Estimates for ideal, clean interfaces

surrogate r2SCAN+rVV10 run on rhombohedral MoB2(10-14) covered by orthorhombic BaAg2(011) finished: W_sep = 1.69 J/m^2
surrogate r2SCAN+rVV10 run on P63/m Si3N4(10-10) on Cmc21 Sr2Nb2O7(010) finished: W_sep = 1.71 J/m^2
surrogate r2SCAN+rVV10 run on cubic TbHg(110) covered by hexagonal YGa2(0001) finished: W_sep = 2.23 J/m^2
surrogate r2SCAN+rVV10 run on Fm-3m Au(100) on I41/amd Sn(101) finished: W_sep = 1.92 J/m^2
surrogate r2SCAN+rVV10 run on trigonal BeF2(10-11) covered by tetragonal Sn(101) (remark: this method failed a lab check: work of separation) finished: W_sep = 0.44 J/m^2
surrogate r2SCAN+rVV10 run on cubic LaMg2(111) covered by Cu3Au-type NbIr3(111) finished: W_sep = 3.35 J/m^2
surrogate r2SCAN+rVV10 run on P4/nmm BaHfN2(001) on Pnma Sb2Se3(101) finished: W_sep = 0.53 J/m^2
surrogate r2SCAN+rVV10 run on L12 Ni3Si(110) covered by cubic Mo3Si(110) finished: W_sep = 6.09 J/m^2
surrogate r2SCAN+rVV10 run on cubic TiW(100) [bcc (100)] covered by orthorhombic IrGe(011) finished: W_sep = 4.1 J/m^2
surrogate r2SCAN+rVV10 run on thortveitite-type In2Si2O7(010) covered by tetragonal MoSi2(001) (remark: this method failed a lab check: work of separation) finished: W_sep = 2.53 J/m^2
surrogate r2SCAN+rVV10 run on orthorhombic YGe3(010) covered by orthorhombic FeB(210) finished: W_sep = 2.8 J/m^2
surrogate r2SCAN+rVV10 run on cubic ThO2(110) covered by cubic Ca3BiN(110) finished: W_sep = 1.57 J/m^2